Properties predicted by machine learning for materials that may not exist.

compound	space group	functional	energy of formation [eV per atom]
hexagonal SnHfScC	P6₃mc, no. 186	ML-r²SCAN	-0.8
monoclinic GaInZnAs₂S	P2/c, no. 13	ML-r²SCAN	-0.5
rhombohedral Y₂CGa	R3̄m, no. 166	ML-r²SCAN	-0.5
TiVO4	P2/c	ML-HSE06	-2.9
monoclinic Fe₂AlY₄La₂Sb₃O₂₄	Cm, no. 8	ML-r²SCAN	-2.5
orthorhombic Ba₂SrSb₃₆Ir₁₂	Pmn2₁, no. 31	ML-r²SCAN+rVV10	-0.4
monoclinic IrW₈Ga₂	C2/m, no. 12	ML-r²SCAN	0.0
Co7OsRuRh7	I4mm	ML-r²SCAN	0.1
AlThVO6	P212121	ML-HSE06	-3.1
monoclinic Al₃O₅	C2/m, no. 12	ML-HSE06	-2.9
cubic Ag₂V₈Ta₄Sc₆O₂₉	Im3̄, no. 204	ML-r²SCAN	-2.9
(SeH4)2Cr2Ge4·H2Ge	P21212	ML-r²SCAN+rVV10	0.0
ScAl6Ag5Pd5Au	P4/mmm	ML-r²SCAN	-0.5
Ti3In4	R-3	ML-r²SCAN	-0.2
rhombohedral MgHgO₂	R3̄m, no. 166	ML-r²SCAN+U	-1.7
orthorhombic CuLu₃	Pnma, no. 62	ML-r²SCAN+rVV10	-0.1